Machine-learning estimates, not calculations

With surrogate r2SCAN+rVV10, we obtain for a MnAs(10-10) [P63/mmc]/PtGe2(110) [Pnnm] stack a work of separation of 1.3 J/m². With surrogate r2SCAN+rVV10, we obtain for an Y3Ge4(001) [Cmcm]/TlInTe2(100) [I4/mcm] stack (remark: this method failed a lab check: work of separation) a work of separation of 0.92 J/m². Calculations on Pbcn Mo2C(010) on R-3m CdCN2(01-12) with surrogate r2SCAN+rVV10 (remark: this method failed a lab check: work of separation) yield a work of separation of 1.98 J/m². With surrogate r2SCAN+rVV10, we obtain for Pm-3m ScPt3(110) on F-43m TiNiSn(110) (remark: this method failed a lab check: work of separation) a work of separation of 4.37 J/m². Calculations on a Bi2Ru2O7(110) [Fd-3m]/YPd3(110) [Pm-3m] stack with surrogate r2SCAN+rVV10 yield a work of separation of 3.28 J/m². With surrogate r2SCAN+rVV10, we obtain for I4/mcm Ir3Si(001) on P-3m1 Ti2O(01-11) a work of separation of 5.46 J/m². Calculations on Fm-3m TiN(100) on Pm-3m PrCd(100) with surrogate r2SCAN+rVV10 yield a work of separation of 1.58 J/m². Calculations on a CaCrO4(100) [I41/amd]/CaCN2(11-20) [R-3m] stack with surrogate r2SCAN+rVV10 yield a work of separation of 0.64 J/m².